C₈H₁₀FSbO₄ (C2) by ML-r2SCAN+rVV10 => cohesive energy 4.67 eV/atom
NiScSi (Pnma) by ML-DFT-r2SCAN => cohesive energy 5.35 eV/atom
Bi₆Ni₁₄Ru₂Zn (Cc) by ML-r2SCAN+rVV10 => cohesive energy 4.16 eV/atom
As₄Ni₃S₁₄Sc₆Ti₁₀ (P4/mmm) by ML-DFT-r2SCAN => cohesive energy 5.26 eV/atom